Estimated by a model fitted to DFT

| crystal | method | remark | work of separation [J/m²] |
|---|---|---|---|
| film of LaPt<sub>2</sub>(111) on Ba<sub>2</sub>PCl(0001) | ML-predicted r2SCAN+rVV10 | this method failed a lab check: work of separation | 0.68 |
| film of PtSb(10-10) on ZrNi<sub>3</sub>(10-10) | ML-predicted r2SCAN+rVV10 | - | 3.24 |
| film of cubic CuI(110) on BaTiF<sub>6</sub>(11-20) | ML-predicted r2SCAN+rVV10 | - | 0.18 |
| film of YGe(001) on Sb(0001) | ML-predicted r2SCAN+rVV10 | - | 0.82 |
| film of Ta(100) on Ti<sub>2</sub>O<sub>3</sub>(01-12) | ML-predicted r2SCAN+rVV10 | - | 2.77 |
| film of Cu<sub>2</sub>CdGeSe<sub>4</sub>(001) on BaMg<sub>2</sub>Sb<sub>2</sub>(0001) | ML-predicted r2SCAN+rVV10 | - | 0.72 |
| P63/mmc Nb2GaC(0001) on P4/mmm CuAu(101) | ML-predicted r2SCAN+rVV10 | - | 3.87 |
| film of YRh<sub>2</sub>(110) on hexagonal C(0001) | ML-predicted r2SCAN+rVV10 | - | 1.06 |